Neural-network predictions for real and hypothetical materials (not simulated directly):

IrMo₆HfLa₂ (R3̄m)
functional: ML-DFT (r2SCAN)
shear wave velocity: 2.20 km s⁻¹

Sc₂C₃S₆ (C2/m)
functional: ML-DFT (r2SCAN)
shear wave velocity: 2.90 km s⁻¹

Tb4ScMg15 (R-3m)
functional: ML-DFT (r2SCAN)
shear wave velocity: 2.59 km s⁻¹

MoCo₄S₈ (P6₃/mmc)
functional: ML-DFT (r2SCAN)
shear wave velocity: 3.54 km s⁻¹

ZnRu₂Sc₄ (R3̄m)
functional: ML-DFT (r2SCAN)
shear wave velocity: 2.32 km s⁻¹

germanium disulfide (P6̄c2)
functional: ML-r²SCAN+rVV10
shear wave velocity: 2.07 km s⁻¹

CrSc₃C₃ (Cmcm)
functional: ML-DFT (r2SCAN)
shear wave velocity: 4.62 km s⁻¹

BiNb₁₁Rb₃P₃ (Cmcm)
functional: ML-DFT (r2SCAN)
shear wave velocity: 2.01 km s⁻¹

YAuCu (P-62m)
functional: ML-DFT (r2SCAN)
shear wave velocity: 1.67 km s⁻¹

MoTi₃Bi₆O₁₈ (P1)
functional: ML-DFT (r2SCAN)
shear wave velocity: 2.46 km s⁻¹

Ga₂RuSc₂ (Immm)
functional: ML-DFT (r2SCAN)
shear wave velocity: 2.60 km s⁻¹

Pt₃Ca₂Si (Cm)
functional: ML-DFT (r2SCAN)
shear wave velocity: 2.05 km s⁻¹

Sc2ZrAlN (P4/mmm)
functional: ML-DFT (r2SCAN)
shear wave velocity: 4.61 km s⁻¹

In₆NiCa (P4/mmm)
functional: ML-DFT (r2SCAN)
shear wave velocity: 1.86 km s⁻¹

Ti4AuGaN2 (P-6m2)
functional: ML-DFT (r2SCAN)
shear wave velocity: 3.66 km s⁻¹

CIPSe (R3)
functional: ML-r²SCAN+rVV10
shear wave velocity: 1.82 km s⁻¹

Sr5Bi3Sb (P3m1)
functional: ML-r²SCAN+rVV10
shear wave velocity: 1.71 km s⁻¹

BaTcF6 (R-3)
functional: ML-r²SCAN+U
shear wave velocity: 2.10 km s⁻¹

AuCs₂S₂ (I4/mmm)
functional: ML-r²SCAN+rVV10
shear wave velocity: 1.24 km s⁻¹

Lu6GaMg (P4/mmm)
functional: ML-DFT (r2SCAN)
shear wave velocity: 1.91 km s⁻¹

YAl3Te6 (P21/m)
functional: ML-r²SCAN+rVV10
shear wave velocity: 1.89 km s⁻¹

Ti₂NiPr (Cmmm)
functional: ML-DFT (r2SCAN)
shear wave velocity: 2.24 km s⁻¹

Sr3CaF8 (I4/mmm)
functional: ML-DFT (r2SCAN)
shear wave velocity: 3.00 km s⁻¹

Hg₂CaRb₂Cs₄O₆ (P2₁/c)
functional: ML-DFT (r2SCAN)
shear wave velocity: 1.38 km s⁻¹

Ta₂Mg₂BaO₈ (I4₁/acd)
functional: ML-DFT (r2SCAN)
shear wave velocity: 3.11 km s⁻¹

PdZrAs (P6̄2m)
functional: ML-DFT (r2SCAN)
shear wave velocity: 2.55 km s⁻¹

Ga₄PAs₃ (P4̄3m)
functional: ML-r²SCAN+rVV10
shear wave velocity: 3.17 km s⁻¹

HgCu₃F₈ (P1)
functional: ML-DFT (r2SCAN)
shear wave velocity: 1.67 km s⁻¹

PrOsPO (P4/nmm)
functional: ML-DFT (r2SCAN)
shear wave velocity: 2.51 km s⁻¹

Mo₂Y₃Sr₃N₃ (P4/mmm)
functional: ML-DFT (r2SCAN)
shear wave velocity: 2.75 km s⁻¹

Sn₂LaBa (Cmcm)
functional: ML-DFT (r2SCAN)
shear wave velocity: 2.04 km s⁻¹

V₄FeMg₂Ge₂ (I4/mmm)
functional: ML-DFT (r2SCAN)
shear wave velocity: 3.15 km s⁻¹